Rough figures, taken from calculations and perturbed at random

According to approximate HSE, the (Sc_{Mg}–Ti_{Mg}) defect complex in MgO has a (3+/2+) triple donor level above the valence band of 2.67 eV.